Calculated results with some random noise added

Crystal, Space group, Case, Method, Remark, Result
cubic scandia, -, vacancy–F defect pair (VSc–FO), approximate HSE06, the host may rearrange around F_O–v_Sc(+2); the host may rearrange around F_O–v_Sc(+1), (+/2+) CTL above the VBM 0.98 eV
monoclinic hafnia, -, vacancy–Sr defect pair (VO–SrHf), approximate HSE06, -, (2-/-) CTL above the VBM 5.24 eV
beta-silicon nitride, -, Mg–Mg defect pair (MgSi–MgSi), approximate HSE06, the host may rearrange around Mg_Si–Mg_Si(-1), (2-/-) CTL above the VBM 1.64 eV
aluminum nitride (AlN), -, Si–O defect pair (SiAl–ON), approximate HSE06, at or just beyond a band edge in HSE06, (2-/-) CTL above the VBM 4.95 eV
4H-silicon carbide, -, Cl–As defect pair (ClC–AsSi), approximate HSE06, -, (2+/3+) CTL above the VBM 0.69 eV
monoclinic zirconium dioxide, -, C–Al defect pair (CO–AlZr), approximate HSE06, -, (+/2+) CTL above the VBM 3.25 eV
α-Al2O3, R-3c, La on Al's site next to Zn on Al's site, approximate HSE06, -, (0/+) CTL above the VBM 0.62 eV
rhombohedral LaAlO3, R-3c, Sr on La's site next to interstitial H, approximate HSE06, -, (0/+) CTL above the VBM 0.09 eV